Machine-learning estimates, not calculations

* monoclinic HfO2, Lu on Hf's site next to a vacancy of Hf: ML-estimated HSE06 (remark: shallow levels aren't counted) ε(-1/-3) above the valence band maximum 2.18 eV